Estimates, from a fitted model

# ML-estimated energy gap [eV]
OsNCl (R-3m), 1.50
Be0.91Zn0.09Se, 3.91
HfO0.4Se1.6, 1.37
Gd3B5O12, 6.86
Zn2TaCs3O6, 4.36
KB3Sb2S10, 2.51
Na4MnZn2Si4Se13, 2.66
CuInS0.99Se1.01, 1.23